Machine-learning estimates, not calculations

## I4/mmm In(110) on P-3m1 Co2AlSi2(11-20)
ML-predicted r2SCAN+rVV10 results
work of interfacial separation: 1.71 J/m2

## hexagonal Ru(0001) on top of ilmenite-type CaSnO$_{3}$(01$\bar{1}$2)
ML-predicted r2SCAN+rVV10 results
remark: this method failed a lab check: work of separation
work of interfacial separation: 1.66 J/m2

## tetragonal Bi$_{2}$O$_{2}$Te(101) on top of monoclinic ScTaO$_{4}$(110)
ML-predicted r2SCAN+rVV10 results
work of interfacial separation: 0.77 J/m2

## hexagonal TlInS$_{2}$(10$\bar{1}$2) on top of tetragonal BiOBr(001)
ML-predicted r2SCAN+rVV10 results
work of interfacial separation: 0.25 J/m2

## Cu$_{3}$Au(111)/C(001) (diamond type) stack
ML-predicted r2SCAN+rVV10 results
remark: this method failed its lab check
work of separation (WoS): 2.32 J/m2

## rhombohedral B$_{6}$As(10$\bar{1}$1) on top of NaCl-type LiI(110)
ML-predicted r2SCAN+rVV10 results
work of interfacial separation: 0.73 J/m2

## hexagonal NdGa$_{2}$(0001) on top of monoclinic Ni$_{3}$Sn$_{4}$(001)
ML-predicted r2SCAN+rVV10 results
work of interfacial separation: 2.44 J/m2

## orthorhombic LaRh(001) on top of tetragonal LaOF(001)
ML-predicted r2SCAN+rVV10 results
remark: this method failed a lab check: work of separation
work of interfacial separation: 1.21 J/m2

## P6/mmm ZrB2(10-11) on R-3 Te4O9(0001)
ML-predicted r2SCAN+rVV10 results
remark: this method failed a lab check: work of separation
work of interfacial separation: 2.45 J/m2

## Fm-3m Pb(111) on I4/mcm CoSn2(101)
ML-predicted r2SCAN+rVV10 results
work of interfacial separation: 1.11 J/m2

## Pm-3n Nb3Sn(110) on P63/mmc Er(0001)
ML-predicted r2SCAN+rVV10 results
work of interfacial separation: 3.25 J/m2

## cubic GaN(110) on top of tetragonal TlInSe$_{2}$(110)
ML-predicted r2SCAN+rVV10 results
work of interfacial separation: 0.79 J/m2

## orthorhombic CuSbS$_{2}$(001) on top of orthorhombic perovskite NdRhO$_{3}$(001)
ML-predicted r2SCAN+rVV10 results
work of interfacial separation: 1.51 J/m2

## Ir(001) on NbN(001) (rock salt structure)
ML-predicted r2SCAN+rVV10 results
remark: this method has passed no lab check, and failed one on pairs that react
work of separation (WoS): 4.18 J/m2

## hexagonal Nb$_{5}$N$_{6}$(0001) on top of tetragonal BaAu$_{2}$O$_{4}$(110)
ML-predicted r2SCAN+rVV10 results
remark: this method failed a lab check: work of separation
work of interfacial separation: 3.62 J/m2

## cubic LaPd$_{3}$(111) on top of TaN(10$\bar{1}$0) (P$\bar{6}$m2)
ML-predicted r2SCAN+rVV10 results
work of interfacial separation: 1.89 J/m2

## Pm-3m ScAl3(100) on Pm-3m SrTiO3(100)
ML-predicted r2SCAN+rVV10 results
remark: this method failed a lab check: work of separation
work of interfacial separation: 2.24 J/m2

## Pm-3m NdCd(110) on Pm-3m MgAu(110)
ML-predicted r2SCAN+rVV10 results
work of interfacial separation: 1.81 J/m2

## tetragonal BaMoO$_{4}$(001) on top of cubic perovskite KMgH$_{3}$(100)
ML-predicted r2SCAN+rVV10 results
work of interfacial separation: 0.52 J/m2

## tetragonal Zr$_{5}$Te$_{4}$(110) on top of trigonal Ta$_{2}$C(01$\bar{1}$1)
ML-predicted r2SCAN+rVV10 results
work of interfacial separation: 1.84 J/m2

## trigonal CuScS$_{2}$(11$\bar{2}$0) on top of orthorhombic SrZnO$_{2}$(001)
ML-predicted r2SCAN+rVV10 results
work of interfacial separation: 1.84 J/m2

## cubic Ba$_{3}$SnO(100) on top of monoclinic PbTi$_{3}$O$_{7}$(001)
ML-predicted r2SCAN+rVV10 results
remark: this method failed a lab check: work of separation
work of interfacial separation: 2.08 J/m2

## body-centered cubic V(110) on top of bct In(001)
ML-predicted r2SCAN+rVV10 results
work of interfacial separation: 2.7 J/m2

## tetragonal Ti$_{5}$Te$_{4}$(110) on top of face-centered cubic Th(111)
ML-predicted r2SCAN+rVV10 results
work of interfacial separation: 1.66 J/m2